Surrogate-model predictions

sinoite (disilicon dinitride oxide), defect pair of interstitial Be and a S atom occupying a N lattice site by ML-estimated HSE06 hybrid DFT -> binding energy (positive if they attract) (Fermi level at the valence band's top) -1.44 eV
4H-silicon carbide, defect pair of interstitial Cl and a Sn atom occupying a C lattice site by surrogate HSE06 hybrid DFT -> binding energy (positive if they attract) (Sn_C(+2) + Cl_i(+1) → Sn_C–Cl_i(+3)) -0.19 eV
gallium(III) arsenide, defect pair of a Cd atom occupying a Ga lattice site and a Be atom occupying a Ga lattice site by estimated HSE06 hybrid DFT -> binding energy (positive if they attract) (between neutral defects) -0.24 eV
molybdenite (molybdenum disulphide) [P63/mmc, No. 194], defect pair of a La atom occupying a Mo lattice site and a Hf atom occupying a Mo lattice site by estimated HSE06 hybrid DFT -> binding energy (positive if they attract) (Hf_Mo(-2) + La_Mo(-1) → Hf_Mo–La_Mo(-3)) -0.7 eV